Surrogate-model predictions

Calculations on the AgAuF4(112)/Ag3AsS4(010) interface with ML-r²SCAN+rVV10 yield a work of separation of 0.68 J/m².